{"formula": "triclinic Sr4Ge4Bi2O15", "sg": "No. 1", "case": "neutral missing Sr atom (v_Sr), Sr-rich conditions", "xc": "ML-r²SCAN", "defect formation enthalpy ΔHf [eV]": 9.50}
{"formula": "amorphous SiO2/HfO2 interface modified by an oxide layer of 75 at.% Ba and 25 at.% Al on a cation basis", "xc": "ML-r²SCAN", "remark": "a learned potential made the glass; this method failed a lab check; the HfO2 is largely crystalline", "threshold voltage shift [V]": -1.076}
{"formula": "silicon tantalum oxide glass (Si0.79Ta0.21O2.105)", "xc": "ML-r²SCAN", "remark": "a learned potential made the glass", "predicted bandgap with tail states [eV]": 4.32}
{"formula": "hexagonal SmMgBe", "sg": "No. 189", "case": "interstitial Be diffusion, path: the easiest", "xc": "ML-r2SCAN on a learned potential's paths", "migration barrier Em [eV]": 0.43}